Machine-learning estimates for real and hypothetical materials (not first-principles results)

Ti-La-O-N glass (cation ratio Ti:La = 65:35, N/(N+O) = 0.43) by ML-r²SCAN+rVV10 (remark: a learned potential made the glass) -> Young's modulus 114 GPa
La-Si-W-O-N glass (cation ratio La:Si:W = 55:40:5, N/(N+O) = 0.2) by ML-r²SCAN+rVV10 (remark: a learned potential made the glass) -> Young's modulus 85 GPa
amorphous Ni82Ga18 oxide by ML-r²SCAN+rVV10 (remark: a learned potential made the glass) -> Young's modulus 105 GPa
Ge–Se–S glass (46 at.% Ge, 8 at.% Se and 46 at.% S) by ML-r²SCAN+rVV10 (remark: a learned potential made the glass) -> Young's modulus 30.0 GPa
Ni–Hf–H glass (72 at.% Ni, 20 at.% Hf and 8 at.% H, mass density 2.368 g cm⁻³) by ML-r²SCAN+rVV10 (remark: a learned potential made the glass) -> Young's modulus 145 GPa
amorphous Mg59Mo29Ta8Bi4 oxide by ML-r²SCAN+rVV10 (remark: a learned potential made the glass) -> Young's modulus 89 GPa
SnSiZnOx glass (Sn:Si:Zn = 53:40:7) by ML-r²SCAN+rVV10 (remark: a learned potential made the glass) -> Young's modulus 88 GPa
NbWOx glass (Nb:W = 62:38) by ML-r²SCAN+rVV10 (remark: a learned potential made the glass) -> Young's modulus 44.9 GPa
aluminum boron yttrium oxide glass (B/(Al+B+Y) = 0.21, Y/(Al+B+Y) = 0.06) by ML-r²SCAN+rVV10 (remark: a learned potential made the glass) -> Young's modulus 132 GPa
non-crystalline Mo–Zr–Sb–B (45 at.% Mo, 18 at.% Zr, 13 at.% Sb and 24 at.% B) by ML-r2SCAN (remark: a learned potential made the glass; the modulus is about 15% above a fully relaxed glass's) -> Young's modulus 150 GPa
SiSrKPOx glass (Si:Sr:K:P = 61:29:6:4) by ML-r²SCAN+rVV10 (remark: a learned potential made the glass) -> Young's modulus 56 GPa
non-crystalline Co–Ti–B (72 at.% Co, 17 at.% Ti and 11 at.% B) by ML-r2SCAN (remark: a learned potential made the glass; the modulus is about 15% above a fully relaxed glass's) -> Young's modulus 159 GPa
amorphous Sr64La19B17 oxide by ML-r²SCAN+rVV10 (remark: a learned potential made the glass) -> Young's modulus 56 GPa
Zr–Si–B glass (56 at.% Zr, 12 at.% Si and 32 at.% B) by ML-r2SCAN (remark: a learned potential made the glass; the modulus is about 15% above a fully relaxed glass's) -> Young's modulus 143 GPa
K-Pb-O-N glass (cation ratio K:Pb = 63:37, N/(N+O) = 0.16) by ML-r²SCAN+rVV10 (remark: a learned potential made the glass) -> Young's modulus 25.8 GPa
WB glass (atomic ratio W:B = 40:60) by ML-r2SCAN (remark: a learned potential made the glass; the modulus is about 15% above a fully relaxed glass's) -> Young's modulus 301 GPa
ZrGeNbSiOx glass (Zr:Ge:Nb:Si = 40:37:13:10) by ML-r²SCAN+rVV10 (remark: a learned potential made the glass) -> Young's modulus 85 GPa
SiCaMgOx glass (Si:Ca:Mg = 69:23:8) by ML-r²SCAN+rVV10 (remark: a learned potential made the glass) -> Young's modulus 70 GPa
AlBSiOx glass (Al:B:Si = 38:34:28) by ML-r²SCAN+rVV10 (remark: a learned potential made the glass) -> Young's modulus 66 GPa
amorphous W47Zr34Al15Ta4 by ML-r2SCAN (remark: a learned potential made the glass; the modulus is about 15% above a fully relaxed glass's) -> Young's modulus 131 GPa
ZnTaSnOx glass (Zn:Ta:Sn = 59:27:14) by ML-r²SCAN+rVV10 (remark: a learned potential made the glass) -> Young's modulus 101 GPa
non-crystalline Co–Ni–B (51 at.% Co, 13 at.% Ni and 36 at.% B) by ML-r2SCAN (remark: a learned potential made the glass; the modulus is about 15% above a fully relaxed glass's) -> Young's modulus 202 GPa
amorphous Mo65Bi19Ni16 oxide by ML-r²SCAN+rVV10 (remark: a learned potential made the glass) -> Young's modulus 45.8 GPa
Ni–Si–B–H glass (29 at.% Ni, 35 at.% Si, 16 at.% B and 20 at.% H, mass density 1.778 g cm⁻³) by ML-r²SCAN+rVV10 (remark: a learned potential made the glass) -> Young's modulus 81 GPa
SiN glass (atomic ratio Si:N = 39:61, mass density 2.488 g cm⁻³) by ML-r²SCAN+rVV10 (remark: a learned potential made the glass) -> Young's modulus 280 GPa
amorphous Si64Cu31La5 oxide by ML-r²SCAN+rVV10 (remark: a learned potential made the glass) -> Young's modulus 63 GPa
GeBOx glass (Ge:B = 51:49) by ML-r²SCAN+rVV10 (remark: a learned potential made the glass) -> Young's modulus 35.5 GPa
amorphous Ge24Sb16Ga12Te48 by ML-r²SCAN+rVV10 (remark: a learned potential made the glass) -> Young's modulus 28.5 GPa
amorphous Zr63La37 oxide by ML-r²SCAN+rVV10 (remark: a learned potential made the glass) -> Young's modulus 111 GPa
amorphous Co72Ga17Nb4Cr7 by ML-r2SCAN (remark: a learned potential made the glass; the modulus is about 15% above a fully relaxed glass's) -> Young's modulus 141 GPa
AlHfOx glass (Al:Hf = 72:28) by ML-r²SCAN+rVV10 (remark: a learned potential made the glass) -> Young's modulus 157 GPa
Ge–Si–Se glass (12 at.% Ge, 43 at.% Si and 45 at.% Se) by ML-r²SCAN+rVV10 (remark: a learned potential made the glass) -> Young's modulus 37.6 GPa